Machine-learning estimates, not calculations

When an Y_Hf-I_O pair in ferroelectric orthorhombic hafnia is calculated with ML-estimated HSE06, the association energy (energy cost of separating the pair) for neutral defects is 5.1 eV. When a Mg_Si-Br_O pair in low quartz (silica) is calculated with ML-estimated HSE06, the association energy (energy cost of separating the pair) for Fermi energy at the conduction band edge is -0.42 eV.